Formula	Symmetry	Functional	Highest plasma frequency [eV]
Cs2YCo4As3	P-4m2	ML-r²SCAN	2.02
rhombohedral La₂Au₁₆Rh	No. 160	ML-r²SCAN	3.68
Mg6V3Ni3SnTe22	C2/m	ML-r²SCAN+rVV10	1.84
Ba3Ni2Pt4Rh2	Imma	ML-r²SCAN	3.21
tetragonal CrFe₂Pt	No. 123	ML-r²SCAN	4.51
monoclinic Hf₂Zr₂Ti₃	No. 12	ML-r²SCAN	3.18
hexagonal Hf₅Al₅Ge	No. 187	ML-r²SCAN	3.24
Ir3Ba9Zn3Si2	P-62m	ML-r²SCAN	2.03
tetragonal Ru₄ZnSi₃	No. 123	ML-r²SCAN	6.56
tetragonal Ti₂Fe₅PtB₂	No. 127	ML-r²SCAN	3.39
hexagonal LaCe₇Cr₈C₁₂	No. 189	ML-r²SCAN	1.53
YLa4S5	I4/m	ML-r²SCAN+rVV10	5.37
orthorhombic ZnAl₁₄Rh	No. 38	ML-r²SCAN	6.76
tetragonal Hf₇Ti₂GaSi₁₀Rh₇	No. 115	ML-r²SCAN	3.15
Mg3Au2Ag	Ibam	ML-r²SCAN	6.91
tetragonal YFe₈Al₄	No. 139	ML-r²SCAN	3.68
Mn6Ni2As	Immm	ML-r²SCAN	2.22
tetragonal MnPtRh₄Ga₂	No. 123	ML-r²SCAN	3.83
orthorhombic MgPdAl₂	No. 63	ML-r²SCAN	6.69
monoclinic Zr₄Ti₄PdRu₆Pt	No. 8	ML-r²SCAN	3.53
hexagonal Y₃Cu₁₁Ge₄	No. 194	ML-r²SCAN	3.28
monoclinic Fe₄Ge₅	No. 11	ML-r²SCAN	3.21
Y2FeAl3	P63/mmc	ML-r²SCAN	2.56
tetragonal Ti₃Cu₂Al	No. 123	ML-r²SCAN	4.52